A fitted model's guesses for possibly hypothetical materials

[ML-DFT (r2SCAN)] Pd₄MgTi₂As₄ (Pm, No. 6): elastic stiffness C11 = 165 GPa
[ML-r2SCAN+U] P₂HgGaS₆ (R3, No. 146): elastic stiffness C11 = 84 GPa